compound  symmetry  system  method  result
HgZn₂Si₃As₆  Pna2₁  -  ML-r2SCAN  formation energy -0.18 eV per atom
AgPbInF₆  P4₂nm  absolute temperature 300 K  ML-r2SCAN  isotopically pure lattice thermal conductivity 0.86 W/(m K)
LiBa₂YH₄O₂  I4/mmm  -  ML-r2SCAN  hole mass 0.70 m_e
Sc₂Al₅In₅S₄O₄  Fmm2  -  ML-r2SCAN+rVV10  predicted band gap 0.00 eV